Calculated results with some random noise added

4H-SiC, complex formed by vanadium substituting for silicon and the carbon self-interstitial
functional: approximate HSE06
double donor level (+2/+1) above E_v: 0.58 eV

hexagonal GaN, boron-nitrogen pair (B_Ga–N_i)
functional: approximate HSE06
double donor level (+2/+1) above E_v: 1.24 eV

low quartz (SiO2), magnesium-magnesium pair (MgSi–MgSi)
functional: approximate HSE06
remark: Mg_Si–Mg_Si can rearrange into a lower defect
binding energy (Mg_Si′ + Mg_Si′ → (Mg_Si-Mg_Si)′′, isolated defects minus complex): 1.3 eV

monoclinic ZrO2, scandium-titanium pair (ScZr–TiZr)
functional: approximate HSE06
remark: the host may rearrange around Sc_Zr–Ti_Zr(+2); the host may rearrange around Sc_Zr(+1)
binding energy (Sc_Zr• + Ti_Zr• → (Sc_Zr-Ti_Zr)••, isolated defects minus complex): 0.37 eV

beta-Ga2O3 in C2/m, no. 12, lithium-sulfur pair (LiGa–SO)
functional: approximate HSE06
remark: Li_Ga–S_O(+4) has rearranged away from the named sites
transition level (+4/+2) above E_v: 2.11 eV

polar orthorhombic HfO2 in Pca2_1, no. 29, silicon-titanium pair (SiHf–TiHf)
functional: approximate HSE06
binding energy (neutral pair from neutral constituents, isolated defects minus complex): 0.41 eV

alpha-Al2O3, chlorine-zirconium pair (ClO–ZrAl)
functional: approximate HSE06
binding energy (Cl_O• + Zr_Al× → (Cl_O-Zr_Al)•, isolated defects minus complex): 0.56 eV